Surrogate-model predictions

| Compound | Functional | Remark | Work of interfacial separation [J m-2] |
|---|---|---|---|
| film of wurtz-stannite Cu2MgSiS4(110) on orthorhombic ZnSiN2(100) | estimated r2SCAN+rVV10 | - | 0.79 |
| film of tetragonal Y2BiO2(001) on L12 NbIr3(110) | estimated r2SCAN+rVV10 | - | 3.81 |
| P42/mnm MgF2(110) on I-42d CdGeAs2(101) | estimated r2SCAN+rVV10 | - | 0.41 |
| P-3m1 Sb2Te(0001) on I-43d Sc4C3(110) | estimated r2SCAN+rVV10 | this method failed a lab check: work of separation | 2.26 |
| film of hexagonal LaGa2(10-12) on tetragonal ThOTe(001) | estimated r2SCAN+rVV10 | this method failed a lab check: work of separation | 0.97 |
| film of orthorhombic Hf3AlN(021) on fcc Au(100) | estimated r2SCAN+rVV10 | - | 4.04 |
| Imma BaAg2(121) on P63/mmc Er(0001) | estimated r2SCAN+rVV10 | - | 1.76 |
| Fm-3m Ir2P(100) on Fd-3m HfMo2(111) | estimated r2SCAN+rVV10 | - | 6.57 |
| Pnma Ni2Si(101) on P-3m1 BaMg2P2(0001) | estimated r2SCAN+rVV10 | this method failed a lab check: work of separation | 1.73 |
| film of hexagonal Zr5Si3(0001) on cubic AlAs(111)A | estimated r2SCAN+rVV10 | this method failed a lab check: work of separation | 2.6 |
| film of fcc Au(100) on hexagonal Ru(0001) | estimated r2SCAN+rVV10 | - | 3.29 |
| film of trigonal PtSe2(0001) on cubic PbSe(111) | estimated r2SCAN+rVV10 | this method failed a lab check: work of separation | 0.29 |
| film of perovskite CaSnO3(001) on cubic La2O3(110) | estimated r2SCAN+rVV10 | - | 1.53 |
| film of L21 Co2FeAl(100) on B2 TiRe(100) | estimated r2SCAN+rVV10 | - | 4.63 |
| film of hexagonal Hf(10-11) on cubic GaN(110) | estimated r2SCAN+rVV10 | this method failed a lab check: work of separation | 3.67 |
| film of fcc Pb(100) on tetragonal Bi2O2Se(112) | estimated r2SCAN+rVV10 | this method failed a lab check: work of separation | 0.6 |